These calculated values have been blurred a little, so none is exact

Compound, Case, Functional, Remark, "Pair binding energy (La_Al (q = 0) + Cu_i (q = -1) ⇌ (La_Al-Cu_i) (q = -1), isolated defects minus complex) [eV]"
corundum (alumina), pair made of La replacing Al and Cu in an interstitial position, approximate hybrid DFT (HSE06), the host may rearrange around La_Al–Cu_i(-1); the host may rearrange around Cu_i(-1), 0.99